Estimates for ideal, clean interfaces

Formula & Method & Remark & Interface separation energy [J m⁻²] \\
\hline
GeTe(111) [Fm-3m]/TlBiS$_2$(0001) [R-3m] junction & ML-predicted r2SCAN+rVV10 & - & 0.51 \\
P63/mmc PdTe(10-10) on Fm-3m K2SnCl6(110) & ML-predicted r2SCAN+rVV10 & this method failed a lab check: work of separation & 0.17 \\
Pm-3m NdCd(100) on I-43d Cu15Si4(110) & ML-predicted r2SCAN+rVV10 & - & 2.86 \\
Pd$_3$Sn(111) [Pm-3m]/GdScO$_3$(110) [Pnma] junction & ML-predicted r2SCAN+rVV10 & this method failed a lab check: work of separation & 1.06 \\
CeO$_2$(111) [Fm-3m]/Ag$_3$AsS$_4$(010) [Pmn2$_1$] junction & ML-predicted r2SCAN+rVV10 & - & 0.57 \\
NaI(100) [Fm-3m]/RbCl(100) [Fm-3m] junction & ML-predicted r2SCAN+rVV10 & - & 0.33 \\
Mg(10-10) [P6$_3$/mmc]/HfN(100) [Fm-3m] junction & ML-predicted r2SCAN+rVV10 & - & 1.52 \\
R-3m RbNdS2(10-11) on F-43m ZnSe(110) & ML-predicted r2SCAN+rVV10 & - & 0.36 \\
Zn(0001) [P6$_3$/mmc]/NaTmS$_2$(10-14) [R-3m] junction & ML-predicted r2SCAN+rVV10 & this method failed a lab check: work of separation & 0.77 \\
TiSi$_2$(111) [Fddd]/CaH$_2$(011) [Pnma] junction & ML-predicted r2SCAN+rVV10 & this method failed a lab check: work of separation & 1.28 \\
WO$_3$(001) [P4/nmm]/Na$_2$PtO$_2$(001) [Immm] junction & ML-predicted r2SCAN+rVV10 & - & 0.64 \\
Fe$_3$Al$_2$Si$_4$(010) [Cmcm]/ThN(110) [Fm-3m] junction & ML-predicted r2SCAN+rVV10 & - & 2.77 \\